Machine-learning estimates, not calculations

1. cubic TiC(100)/cubic NdSe(100) interface: ML-estimated r2SCAN+rVV10 ideal work of separation 1.6 J/m2
2. tetragonal Nb5Se4(100)/sulvanite-type Cu3TaTe4(110) interface: ML-estimated r2SCAN+rVV10 (remark: this method failed a lab check: work of separation) ideal work of separation 0.4 J/m2
3. CsCl-type TmTl(110)/perovskite Ti3AlC(111) interface: ML-estimated r2SCAN+rVV10 ideal work of separation 2.9 J/m2
4. I4/mmm Pt2Si(100) on Pnnm PtGe2(101): ML-estimated r2SCAN+rVV10 ideal work of separation 2.4 J/m2
5. AlB2-type YSi2(11-20)/rhombohedral LiRhO2(10-14) interface: ML-estimated r2SCAN+rVV10 (remark: this method failed a lab check: work of separation) ideal work of separation 2.2 J/m2
6. orthorhombic Y3Ge5(011)/B2 TiRe(100) interface: ML-estimated r2SCAN+rVV10 ideal work of separation 4.3 J/m2
7. hexagonal Ti(10-10)/tetragonal Ba2HfS4(001) interface: ML-estimated r2SCAN+rVV10 (remark: this method failed a lab check: work of separation) ideal work of separation 1.5 J/m2
8. cubic BeS(100)/tetragonal MnF2(100) interface: ML-estimated r2SCAN+rVV10 ideal work of separation 1.3 J/m2
9. β-W(110)/cubic ScF3(110) interface: ML-estimated r2SCAN+rVV10 (remark: this method failed a lab check: work of separation) ideal work of separation 1 J/m2
10. cubic TiIr3(111)/hexagonal MoTe2(0001) interface: ML-estimated r2SCAN+rVV10 (remark: this method failed a lab check: work of separation) ideal work of separation 1.6 J/m2
11. cubic RbBr(100)/trigonal Hf2N2S(01-11) interface: ML-estimated r2SCAN+rVV10 ideal work of separation 0.3 J/m2
12. orthorhombic VB(010)/wurtz-stannite Cu2HgSiS4(010) interface: ML-estimated r2SCAN+rVV10 (remark: this method failed a lab check: work of separation) ideal work of separation 2.1 J/m2